Estimates, from a fitted model

Columns: ML-estimated fundamental gap [eV]; ML-estimated room-temperature thermal conductivity [W/(m K)]; ML-estimated mean atomic volume [Å³]; ML-estimated Young's modulus E [GPa]; ML-estimated polycrystalline shear modulus [GPa]
InAs0.82Sb0.18: 0.23, 7.6, 29, 67, 27.1
As4Pb3S9: 1.8, 0.81, 24, 37, 15.2
Cs2MnSe2(H2O)2: 3.0, 0.83, 20, 23, 8.9
Eu2InBiS6 (europium indium bismuth sulfide): 1.3, 0.99, 24, 67, 26.2
Zn0.986Mg0.5285Te0.2265Al0.259: 1.2, 30.7, 19.6, 77, 28.7
PI3O: 2.3, 0.80, 35, 15, 5.8
Rb2SnBr5.58I0.42: 2.4, 0.486, 35, 16, 6.4
Cs3.68Rb0.32GeP4Se12: 2.0, 0.54, 32, 17, 6.8
Cs1.97K0.03S5 (cesium potassium sulfide): 2.5, 0.67, 32, 15, 5.7
BaNd2Zn0.25Cd0.75S5 (space group I4/mcm): 2.5, 0.91, 24, 80, 32.0
Ca2MgSi2S7: 3.9, 1.45, 22, 59, 22.7
NaNb2Ag3Se12: 1.3, 0.66, 25, 34, 13.0
Cs0.8Li1.2ZnBr4: 5.6, 0.57, 32, 17, 6.5
Sr0.05Pb0.95O2 (strontium lead oxide): 1.7, 6.8, 13.9, 120, 46.2
CsZnSbS3: 2.5, 0.69, 28, 30, 11.8
CsGaS2O6 (space group Pnma): 5.6, 1.72, 16.4, 44, 17.7